Output of a DFT surrogate for possibly hypothetical materials.

ML-r2SCAN+rVV10 run on film of Co(0001) (P63/mmc) on Se(10-10) (P3121) finished: smallest cross-interface atomic separation = 2.29 Å
ML-r2SCAN+rVV10 run on orthorhombic LaY2As3 (space group Immm) finished: reflectance at a wavelength of 650 nm = 35.7 %
ML-r2SCAN shifted to the HSE06 gap run on Cd3Ga3SbSi2O14 (space group P321) finished: refractive index for 589 nm light polarised normal to the c axis = 1.83
ML-r2SCAN meta-GGA run on tetragonal Fe8Co3Au (space group P4/nmm) finished: spectral extent of optical hyperbolicity = 0.000 eV
ML-r2SCAN shifted to the HSE06 gap run on CaP2O5 (space group C2) finished: 589 nm birefringence = 0.062
ML-r2SCAN meta-GGA run on orthorhombic SrMgNi2In4 (space group Amm2) finished: absorptive part of the interband relative permittivity at 1.5 eV = 21.4
ML-r2SCAN+rVV10 run on hexagonal ordered RuSe0.5S1.5 (space group P-6m2) finished: Debye sound velocity v_D = 4.12 km/s
ML-r2SCAN meta-GGA run on monoclinic SiBPN4 (space group P21/m) finished: hole effective mass along the c axis = 1.53 m0